Approximate values: calculated results with some random noise added.

For the W<sub>0.5</sub>Mo<sub>0.5</sub>Se<sub>2</sub>/CdI<sub>2</sub> vdW heterojunction (remark: this method failed a lab check: barrier for holes), approximate r²SCAN+rVV10 with HSE06 band edges gives the E<sub>v</sub>(bottom layer) - E<sub>v</sub>(top layer) as about -1.2 eV.
The unrelaxed W<sub>ad</sub> for Al<sub>3</sub>Y/SiO<sub>2</sub> (remark: a learned potential made the glass), according to approximate DFT (r2SCAN), is 1.06 J/m².
For a system consisting of H as an interstitial at the interface of Si0.75Ge0.25 on Si(001) (1.69×10¹⁴ per cm²) (remark: the alloy is an ordered stand-in), the approximate hybrid DFT (HSE06) interstitial site energy in the bulk-like region of Si, referenced to the main interfacial site is 0.05 eV.
We consider La incorporated on the Hf sublattice paired with W incorporated on the Hf sublattice in m-HfO<sub>2</sub>, for which the approximate hybrid DFT (HSE06) pair binding energy for neutral pair from neutral constituents (isolated defects minus complex) is 2.56 eV.
The short answer is that the approximate DFT (r2SCAN) activation energy for diffusion for diffusion of Au-site Mo via Au vacancies in fcc Au is about 1.2 eV.
In approximate DFT (r2SCAN), the double donor level (2+/1+) above E<sub>v</sub> associated with an In vacancy defect in cubic In<sub>2</sub>O<sub>3</sub> (remark: v_In(+2) can rearrange into a lower defect; the host may rearrange around v_In(+2); the host may rearrange around v_In(+1)) is about -0.4 eV.
Our approximate r²SCAN+rVV10 with HSE06 band edges estimate of the n-type Schottky barrier for Pnma Ni2Si(001) on R-3 MnTiO3(10-14) (remark: this method failed a lab check: a barrier's change between two metals on one substrate) is about 1.37 eV.
Estimated E<sub>c</sub>(top layer) - E<sub>c</sub>(bottom layer) for the ZnPS<sub>3</sub>/SnSb<sub>2</sub>Te<sub>4</sub> vdW heterojunction (approximate r²SCAN+rVV10 with HSE06 band edges): 0.7 eV.
If approximate DFT (r2SCAN) is used for diffusion of Ti-site Ru via Ti vacancies in hcp Ti, the resulting E<sub>f</sub>^vac is about 2.59 eV.
For the upper-bound migration barrier for 3D percolation for diffusion of Hf-site W via Hf vacancies in monoclinic HfO<sub>2</sub> (charge state -2) (remark: The r2SCAN search in the smaller supercell gave a path whose top lies 0.2 eV above this path's highest saddle in that same cell), the approximate DFT (r2SCAN) value is about 4.34 eV.
Applied to F incorporated on the O sublattice paired with Ge incorporated on the In sublattice in bixbyite In<sub>2</sub>O<sub>3</sub> (Ia-3, No. 206), approximate hybrid DFT (HSE06) gives the pair binding energy for neutral pair from neutral constituents (isolated defects minus complex) as about -0.2 eV.
For a substitutional boron impurity at the amorphous-Ti<sub>0.50</sub>Si<sub>0.50</sub>-on-Si contact (sample 13, atomic plane 1, Si site 1, first shell of 2 Ti and 3 Si), the approximate HSE06 with spin–orbit coupling segregation energy with respect to a bulk site is -0.5 eV.
Going by approximate DFT (r2SCAN), the migration barrier in the (0 0 1) plane for Hf migration by the interstitial mechanism in WS2 (P63/mmc, bulk 2H, charge 0) (remark: In r2SCAN a form with the displaced host atom further from the guest, or the host further rearranged, lies up to 0.2 eV below the lowest compact form; If the spin changes on the way, to 2 unpaired electrons, the barrier in r2SCAN could be as low as 0.64 eV; If the spin changes on the way, to 2 unpaired electrons, the barrier in HSE06 could be as low as 0.69 eV) should be 1.0 eV.
In the approximate r²SCAN+rVV10 with HSE06 band edges description of the Pd<sub>3</sub>B(001) (Pnma)/ZnTe(110) (F-43m) interface (remark: this method failed a lab check: a barrier's change between two metals on one substrate), the p-type Schottky barrier is about 0.9 eV.
The approximate r²SCAN with hybrid band edges value of the E<sub>c</sub>(insulator) - E<sub>c</sub>(semiconductor) for a SnO<sub>2</sub>/GaN stack (remark: a learned potential made the glass; this method failed a lab check: barrier for electrons) is about -0.7 eV.
